# Learned estimates of DFT results for possibly hypothetical materials (not calculations)

Calculations on CoAl(110) on SrF2(110) (fluorite structure) with ML-r2SCAN+rVV10 (remark: this method failed a lab check) yield a work of separation of 0.5 J/m².
With ML-r2SCAN+rVV10, we obtain for the interface between palladium(111) and N-terminated ditantalum nitride ($\bar{1}$2$\bar{1}$1) (ε-Fe2N type) (remark: this method failed a lab check) a work of separation of 3.9 J/m².
Calculations on the interface between CuPd(110) and Sn-terminated zirconium tin carbide (0001) (211 MAX type) with ML-r2SCAN+rVV10 (remark: this method failed a lab check) yield a work of separation of 3.2 J/m².
With ML-r2SCAN+rVV10, we obtain for the interface between lithium(110) and YLF(112) (scheelite type) (remark: this method failed a lab check) a work of separation of 0.6 J/m².
With ML-r2SCAN+rVV10, we obtain for the interface between copper(001) and lanthanum gallate (010) (orthorhombic perovskite type) (remark: this method failed a lab check) a work of separation of 2.1 J/m².
With ML-r2SCAN+rVV10, we obtain for RuAl(110) on VSi2(0001) (C40 structure) (remark: this method failed a lab check) a work of separation of 4.4 J/m².
With ML-r2SCAN+rVV10, we obtain for the interface between silver(001) and yttrium fluoride (111) (β-YF3 type) (remark: this method failed a lab check) a work of separation of 0.5 J/m².
With ML-r2SCAN+rVV10, we obtain for the interface between rhenium(0001) and tantalum disilicide (11$\bar{2}$1) (C40 type) (remark: this method failed a lab check) a work of separation of 4.7 J/m².
Calculations on the interface between titanium(0001) and titanium nitride (001) (rock salt type) with ML-r2SCAN+rVV10 (remark: this method failed a lab check) yield a work of separation of 3.4 J/m².
With ML-r2SCAN+rVV10, we obtain for Sn(100) on SnO2(101) (rutile structure) (remark: this method failed a lab check) a work of separation of 1.3 J/m².
With ML-r2SCAN+rVV10, we obtain for the interface between iridium(111) and barium fluoride (110) (fluorite type) (remark: this method failed a lab check) a work of separation of 0.5 J/m².
With ML-r2SCAN+rVV10, we obtain for Rh(001) on Ti-ended Ti2SC(0001) (211 MAX structure) (remark: this method failed a lab check) a work of separation of 5.9 J/m².
With ML-r2SCAN+rVV10, we obtain for In(101) on TiSi(110) (FeB structure) (remark: this method failed a lab check) a work of separation of 1.5 J/m².
Calculations on the interface between beryllium(0001) and Ti-terminated titanium diboride (0001) (aluminium diboride type) with ML-r2SCAN+rVV10 (remark: this method failed a lab check) yield a work of separation of 4.7 J/m².
Calculations on the interface between silver(001) and strontium fluoride (110) (fluorite type) with ML-r2SCAN+rVV10 (remark: this method failed a lab check) yield a work of separation of 0.4 J/m².
With ML-r2SCAN+rVV10, we obtain for Pt(111) on KCl(001) (rock salt structure) (remark: this method failed a lab check) a work of separation of 0.5 J/m².
With ML-r2SCAN+rVV10, we obtain for Ir(001) on AlF3(10−10) (rhombohedral trifluoride structure) (remark: this method failed a lab check) a work of separation of 0.3 J/m².
With ML-r2SCAN+rVV10, we obtain for the interface between beryllium(0001) and tantalum pentoxide (111) (B-type pentoxide type) (remark: this method failed a lab check) a work of separation of 1.0 J/m².
Calculations on the interface between palladium(111) and dititanium nitride (111) (anti-rutile type) with ML-r2SCAN+rVV10 (remark: this method failed a lab check) yield a work of separation of 4.0 J/m².
Calculations on the interface between niobium(110) and Si-terminated lanthanum oxyorthosilicate (010) (X1 oxyorthosilicate type) with ML-r2SCAN+rVV10 (remark: this method failed a lab check) yield a work of separation of 1.4 J/m².
Calculations on the interface between cobalt(0001) and strontium fluoride (111) (fluorite type) with ML-r2SCAN+rVV10 (remark: this method failed a lab check) yield a work of separation of 0.5 J/m².
Calculations on Pd(001) on B-ended VB2(0001) (aluminium diboride structure) with ML-r2SCAN+rVV10 (remark: this method failed a lab check) yield a work of separation of 4.2 J/m².
Calculations on the interface between lithium(110) and lanthanum hexaboride (111) (calcium hexaboride type) with ML-r2SCAN+rVV10 (remark: this method failed a lab check) yield a work of separation of 1.5 J/m².
Calculations on Al(001) on CaWO4(112) (scheelite structure) with ML-r2SCAN+rVV10 (remark: this method failed a lab check) yield a work of separation of 0.6 J/m².